A fitted model's guesses for real and hypothetical materials (not simulated directly).

ML-r2SCAN+rVV10 with HSE06 band edges run on Re(0001) (P6_3/mmc)/KNdTe2(10-14) (R-3m) Schottky contact (remark: this method failed a lab check; 4f levels left out) finished: electron barrier = 0.31 eV
ML-r²SCAN run on Bi2AgPtBa (P4/nmm) finished: mean linear thermal expansion at 300 K = 16.1 ppm/K
ML-r²SCAN run on Y5Pd2Bi (I-4m2) finished: shear modulus = 21.0 GPa
ML-r²SCAN run on Ag2MgCaSb2 (I-4), neutral vacant Sb site, Sb-rich regime finished: formation energy = 2.32 eV
ML-r²SCAN run on TiSc2MgHf2P6 (P1) finished: bulk modulus = 113 GPa
ML-r²SCAN run on Sr2HgO2Br2 (C2/m) finished: mean electron effective mass = 0.49 m_e
ML-r2SCAN+rVV10 run on I4/m Nb5Te4(110) on Fm-3m LaN(100) (remark: this method failed a lab check) finished: work of separation = 0.91 J/m²
ML-r²SCAN run on Y2Mg3P2(001) surface (C2/c) finished: work function = 3.38 eV